1. Hf$_{3}$Zn$_{2}$S$_{8}$ [P$\bar{1}$, No. 2]: ML-r²SCAN+rVV10 bulk modulus B 50.2 GPa